TaCr2 on ZnO(10-10) / ML-r²SCAN with HSE06 band edges (remark: this method failed a lab check) / n-type barrier height -0.10 eV
Cs4SbAs7S12 (P-1), (010) surface, from the bulk band edges / ML-HSE06 hybrid DFT / IP 5.04 eV
tetragonal ZrSiS (001) grown on fergusonite GdNbO4 (010) / ML-r²SCAN+rVV10 (remark: this method failed a lab check) / work of separation 0.54 J m⁻²
Ba2GeTe2S2 (P2_1/m), at 300 K / ML-r²SCAN+rVV10 / kL (no isotope scattering) 1.13 W/mK
Ba2IrO4 (P-62m), (10-10) surface / ML-r2SCAN meta-GGA / Ead of H using r²SCAN -1.11 eV
Y3Zn3Ge2 (Cmcm) / ML-r2SCAN meta-GGA / resistivity ρ at 300 K 67 μΩ-cm
LaNiPoO6 (P2_1) / ML-r²SCAN+U / conduction-band effective mass 3.5 m0
Zn3ScN3 (P-3m1) / ML-r2SCAN meta-GGA / formation energy from the elements -0.57 eV/atom
K2ScGaSe6 (P1) / ML-r²SCAN+rVV10 / mh* 2.15 m0
C26H28CoN2O10 (C2/m) / ML-r²SCAN+rVV10 / shear modulus 8.2 GPa
La5MnPb3 (P6_3/mcm) / ML-r2SCAN meta-GGA / shear modulus 24.0 GPa
Sr2MnHfO6 (C2/m) / ML-r²SCAN+U / formation energy from the elements -3.16 eV/atom